Output of a DFT surrogate for materials that may not exist (not first-principles results)

Task: estimate the ML-r²SCAN result for Zr2CN(112) [I41/amd, #141].
Answer: surface energy γ 1.90 J/m^2

Q: What does ML-r²SCAN give for SnGeN2(001) [I41/amd, #141]?
A: The surface energy γ is 0.26 J/m^2.

Task: estimate the ML-r²SCAN result for the (010) face of Ba5In2Se8 (barium indium selenide) [Fmm2, #42].
Answer: surface energy γ 0.42 J/m^2

Task: estimate the ML-r²SCAN result for the (111) face of Sc-Ag-In compound Sc2AgIn [Fm-3m, #225].
Answer: surface energy γ 1.31 J/m^2